Approximate values from a learned model for possibly hypothetical materials.

amorphous SiO2/HfO2 with an oxide layer of 50% In and 50% Sr
functional: ML-DFT (r2SCAN)
remark: a learned potential made the glass; this method failed a lab check; the HfO2 is largely crystalline
shift in threshold voltage: -0.776 V

a-SiO2/cesium oxide/a-HfO2 heterostructure
functional: ML-DFT (r2SCAN)
remark: a learned potential made the glass; this method failed a lab check; the HfO2 is largely crystalline
shift in threshold voltage: -2.185 V

a-SiO2/a-HfO2 interface with V–Mo oxide interlayer (cation ratio 75:25)
functional: ML-DFT (r2SCAN)
remark: a learned potential made the glass; this method failed a lab check; the HfO2 is largely crystalline
shift in threshold voltage: -0.239 V

a-SiO2/a-HfO2 interface with Sc–Th oxide interlayer (cation ratio 75:25)
functional: ML-DFT (r2SCAN)
remark: a learned potential made the glass; this method failed a lab check; the HfO2 is largely crystalline
shift in threshold voltage: -0.186 V

a-SiO2/a-HfO2 interface with Ag–Gd oxide interlayer (cation ratio 75:25)
functional: ML-DFT (r2SCAN)
remark: a learned potential made the glass; this method failed a lab check; the HfO2 is largely crystalline
shift in threshold voltage: -0.887 V

amorphous SiO2/HfO2 with an oxide layer of 75% Sc and 25% C
functional: ML-DFT (r2SCAN)
remark: a learned potential made the glass; this method failed a lab check; the HfO2 is largely crystalline
shift in threshold voltage: -0.178 V

a-SiO2/a-HfO2 interface with Lu–Ra oxide interlayer (cation ratio 50:50)
functional: ML-DFT (r2SCAN)
remark: a learned potential made the glass; this method failed a lab check; the HfO2 is largely crystalline
shift in threshold voltage: -0.687 V

a-SiO2/a-HfO2 interface with Ca–Zr oxide interlayer (cation ratio 75:25)
functional: ML-DFT (r2SCAN)
remark: a learned potential made the glass; this method failed a lab check; the HfO2 is largely crystalline
shift in threshold voltage: -0.691 V